# Learned estimates of DFT results for real and hypothetical materials

Q: What does ML-r²SCAN+rVV10 give for a-(HfO₂)₀.₈₇₆(Y₂O₃)₀.₁₀₁(Al₂O₃)₀.₀₂₂ (remark: a learned potential made the glass)?
A: The average cation coordination number is 6.38.

Task: estimate the ML-r²SCAN+rVV10 result for amorphous Si76La24 oxynitride with 46% N (remark: a learned potential made the glass).
Answer: average cation coordination number 4.71

Task: estimate the ML-r²SCAN+rVV10 result for a-(Nb₂O₅)₀.₆(WO₃)₀.₂₅₆(SiO₂)₀.₁₄₄ (remark: a learned potential made the glass).
Answer: average cation coordination number 5.28

Task: estimate the ML-r²SCAN+rVV10 result for a-(MgO)₀.₉₁(HfO₂)₀.₀₉ (remark: a learned potential made the glass).
Answer: average cation coordination number 4.83